Surrogate-model predictions

Crystal  Method  Ideal work of separation (W_sep) [J/m^2]
I4/mmm WSi2(001) on Pm-3m LaPb3(110)  ML-r2SCAN+rVV10  1.93